ML-r²SCAN gives Ir on O-terminated diamond(111) an interface energy of 0.42 J/m².
ML-r²SCAN predicts that Ta<sub>2</sub>Si on top of diamond(100) has an interface energy of 4.23 J/m².
ML-r²SCAN predicts that ErAs on top of 6H-SiC(000-1) has an interface energy of 2.36 J/m².
ML-r²SCAN gives ErS on top of ZnS(001) an interface energy of -0.79 J/m².
ML-r²SCAN gives Er<sub>2</sub>Pt on top of CdZnTe<sub>2</sub>(110) an interface energy of -0.61 J/m².
ML-r²SCAN gives Ta on top of AlP(001) an interface energy of 0.43 J/m².
ML-r²SCAN predicts that TiAl<sub>3</sub> on top of Cd<sub>2</sub>SeTe(001) has an interface energy of 0.80 J/m².
ML-r²SCAN gives Er<sub>5</sub>Si<sub>3</sub> on top of BAs(001) an interface energy of -0.16 J/m².